Estimates, from a fitted model

Columns: ML-estimated band gap [eV]; ML-estimated room-temperature thermal conductivity [W/mK]; ML-estimated static dielectric constant
Cd1 Hg3 Te4: 0.13 1.1 18.0
CsMgBr₂.₆Cl₀.₄: 6.80 0.56 7.1
BiAgOS0.94Cu0.06: 1.44 0.51 95
Ag2 Ge1 S4 Tl2: 2.09 0.35 18.8
Ag3 Li1 Sn1 Te4: 0.74 0.56 10.7
Ga₀.₂₅Al₀.₇₅Sb: 1.33 16 12.9
hexagonal Ge1 K1 Sb1 (space group P6₃mc, no. 186): 0.65 1.9 14.3
monoclinic NiTe₀.₇₆Mo₀.₂₄S₄ (space group P2/c, no. 13): 1.02 2.4 14.2